# A fitted model's guesses for materials that may not exist (not first-principles results)

ML-r²SCAN+rVV10 run on K(110)/MgAl2O4(001) stack finished: equilibrium interface separation deq = 2.81 angstrom
ML-r²SCAN+rVV10 run on Cu(111)/Al-ended Ta2AlC(0001) stack finished: equilibrium interface separation deq = 2.07 angstrom
ML-r²SCAN+rVV10 run on Au(111)/ZrSi(210) stack finished: equilibrium interface separation deq = 1.88 angstrom
ML-r²SCAN+rVV10 run on Al(001)/Bi2O3(−101) stack finished: equilibrium interface separation deq = 1.67 angstrom
ML-r²SCAN+rVV10 run on TiN(001) on Mo-ended SrMoO3(001) (cubic perovskite structure) finished: equilibrium interface separation deq = 2.10 angstrom
ML-r²SCAN+rVV10 run on Co(0001)/polar orthorhombic hafnia-type HfO2(100) stack finished: equilibrium interface separation deq = 1.52 angstrom
ML-r²SCAN+rVV10 run on Co(0001)/W2B(101) stack finished: equilibrium interface separation deq = 1.78 angstrom
ML-r²SCAN+rVV10 run on Ce(111)/β-gallia-type Ga2O3(100) stack finished: equilibrium interface separation deq = 2.04 angstrom
ML-r²SCAN+rVV10 run on La(001)/polar orthorhombic hafnia-type ZrO2(210) stack finished: equilibrium interface separation deq = 1.63 angstrom
ML-r²SCAN+rVV10 run on Al(001)/TiSi-ended Ti5Si3(0001) stack finished: equilibrium interface separation deq = 1.82 angstrom
ML-r²SCAN+rVV10 run on AgMg(110) on NbC(110) (rock salt structure) finished: equilibrium interface separation deq = 2.16 angstrom
ML-r²SCAN+rVV10 run on Au(001)/NiGe(111) stack finished: equilibrium interface separation deq = 1.85 angstrom
ML-r²SCAN+rVV10 run on Ru(0001)/SnO2(110) stack finished: equilibrium interface separation deq = 1.73 angstrom
ML-r²SCAN+rVV10 run on Cr(110)/O-ended PtCoO2(0001) stack finished: equilibrium interface separation deq = 1.56 angstrom
ML-r²SCAN+rVV10 run on Zn(0001)/Hf-ended HfB2(0001) stack finished: equilibrium interface separation deq = 2.29 angstrom
ML-r²SCAN+rVV10 run on Cu(111)/Ti5Si3(10−10) stack finished: equilibrium interface separation deq = 1.80 angstrom
ML-r²SCAN+rVV10 run on Ce(001)/polar orthorhombic hafnia-type ZrO2(210) stack finished: equilibrium interface separation deq = 1.62 angstrom
ML-r²SCAN+rVV10 run on Pd(001)/GaPO4(01−12) stack finished: equilibrium interface separation deq = 1.81 angstrom
ML-r²SCAN+rVV10 run on Al(001)/TaN-ended Ta2N(−12−11) stack finished: equilibrium interface separation deq = 2.05 angstrom
ML-r²SCAN+rVV10 run on Sn(100) on ZrO2(001) (tetragonal zirconia structure) finished: equilibrium interface separation deq = 2.48 angstrom
ML-r²SCAN+rVV10 run on Au(111)/MoSi-ended Mo5Si3(110) stack finished: equilibrium interface separation deq = 1.96 angstrom
ML-r²SCAN+rVV10 run on Re(0001) on HfO2(110) (polar orthorhombic hafnia structure) finished: equilibrium interface separation deq = 1.90 angstrom
ML-r²SCAN+rVV10 run on Li(110)/SrVO3(110) stack finished: equilibrium interface separation deq = 0.97 angstrom
ML-r²SCAN+rVV10 run on Na(110) on NaF(001) (rock salt structure) finished: equilibrium interface separation deq = 2.73 angstrom
ML-r²SCAN+rVV10 run on AgMg(110)/corundum-type In2O3(0001) stack finished: equilibrium interface separation deq = 1.77 angstrom
ML-r²SCAN+rVV10 run on AgMg(110) on LaInO3(001) (orthorhombic perovskite structure) finished: equilibrium interface separation deq = 1.73 angstrom
ML-r²SCAN+rVV10 run on Os(0001)/PbF2(110) stack finished: equilibrium interface separation deq = 2.21 angstrom
ML-r²SCAN+rVV10 run on Os(0001) on SrF2(110) (fluorite structure) finished: equilibrium interface separation deq = 2.37 angstrom
ML-r²SCAN+rVV10 run on Re(0001)/LiAlO2(100) stack finished: equilibrium interface separation deq = 2.38 angstrom
ML-r²SCAN+rVV10 run on Pt(001)/RuSi(110) stack finished: equilibrium interface separation deq = 1.93 angstrom
ML-r²SCAN+rVV10 run on RuAl(110) on TaN(110) (rock salt structure) finished: equilibrium interface separation deq = 2.05 angstrom
ML-r²SCAN+rVV10 run on CuPd(110)/Hf-ended SrHfO3(101) stack finished: equilibrium interface separation deq = 2.11 angstrom